These calculated values have been blurred a little, so none is exact.

Using approximate r²SCAN, we find that the binding energy (N_O (q = 0) + N_O (q = +2) → (N_O–N_O) (q = +2), energy cost of separating the pair) for the (N_O + N_O) complex in monoclinic InGaZnO₄ (IGZO) (P2/m, ordered alloy) (remark: the host may rearrange around N_O(+2)) is 2.1 eV.
System: the 4H-SiC(0001)–CaAl₂ interface (remark: this method failed its lab check); functional: approximate r2SCAN with HSE06 band edges; hole injection barrier: about 2.1 eV.
We report the approximate r²SCAN migration energy (Em) for three-dimensional transport for Mn migration by the interstitial mechanism in C (Fd-3m, diamond-cubic, charge 0, unpaired electrons: 1) (remark: If the spin changes on the way, to 3 unpaired electrons, the barrier in r2SCAN could be as low as 1.38 eV; If the spin changes on the way, to 3 unpaired electrons, the barrier in HSE06 could be as low as 0.82 eV) as 1.75 eV.
The work per unit area to separate the interface without relaxation obtained with approximate r²SCAN for crystalline Mo3Ni on amorphous Al2O3 with 7 O/nm² between them (remark: a learned potential made the glass) is 1.72 J/m².
In the approximate r²SCAN description of Si in place of Ga or In at the interface of In0.25Ga0.75As on GaAs(001) (1.56×10¹⁴ per cm²), the segregation energy from bulk GaAs is -0.08 eV.
This section concerns diffusion of interstitial In in fluorite-type calcium fluoride (q=+3) (remark: r2SCAN's barrier changed by -0.52 eV from the smaller supercell to the larger, so it may not be converged in the cell's size; In r2SCAN a form with the displaced host atom further from the guest, or the host further rearranged, lies up to 0.4 eV below the lowest compact form; The lowest form's or the saddle's largest moves, in the smaller cell and then in HSE06, add up to over 0.8 Å, so HSE06's value is less sure), whose migration energy (Em) for three-dimensional transport in approximate HSE is 2.41 eV.
The approximate HSE value of the metastable (-1/0) level's depth below the conduction band minimum for C on Al's site next to Cl on O's site in α-Al2O3 (R-3c) (remark: C_Al–Cl_O can rearrange into a lower defect) is 2.5 eV.
For PtTeS on PtTeSe (remark: this method failed a lab check: barrier for holes), approximate r2SCAN+rVV10 with HSE06 band edges gives the valence-band edge of PtTeSe above that of PtTeS as about 0.41 eV.
Going by approximate r2SCAN+rVV10 with HSE06 band edges, the conduction-band edge of GeSb₂Te₄ above that of MgTiO₃ for R-3m GeSb2Te4(0001) on R-3 MgTiO3(0001) should be about -3.62 eV.
Entry for Th3P4-type Th₃Sb₄(110) covered by cubic AlP(110): approximate r2SCAN+rVV10 with HSE06 band edges conduction-band edge of AlP above that of Th₃Sb₄ = 1.2 eV.
When a film of tetragonal PdHg(110) on rhombohedral NaInSe₂(101̄4) (remark: this method failed a lab check: a barrier's change between two metals on one substrate) is treated with approximate r2SCAN+rVV10 with HSE06 band edges, the hole injection barrier is about 1.70 eV.
Within approximate r²SCAN, the segregation energy from bulk InP for Sc substituting for Al or In at the In₀.₅Al₀.₅As/InP(001) interface (incorporated dose: 1.43x10^14 at/cm2) comes to 0.0 eV.
